Estimates, from a fitted model

For each compound: ML-estimated Debye temperature [K]; ML-estimated enthalpy of formation from the elements [eV/atom]; ML-estimated highest optical phonon frequency [cm⁻¹]; ML-estimated bulk modulus B [GPa]
La<sub>3</sub>Ni<sub>0.8</sub>Hg<sub>1.2</sub>B<sub>2</sub>N<sub>2.9</sub> is 281, -1.12, 1063, 107
LaGa<sub>2</sub>Pd is 263, -0.81, 216, 87
TiVNbN<sub>3</sub> is 736, -1.41, 612, 282
LiMg<sub>0.25</sub>Al<sub>0.75</sub>PdGe is 319, -0.58, 438, 99
Ge<sub>2</sub>Rh is 340, -0.41, 270, 151
Pb<sub>0.96</sub>Ca<sub>0.04</sub>F<sub>4</sub> is 225, -1.90, 592, 30.7
Cs(NiS)<sub>2</sub> is 198, -0.76, 371, 34.3
Mo<sub>3</sub>S<sub>8</sub>V is 335, -0.95, 463, 62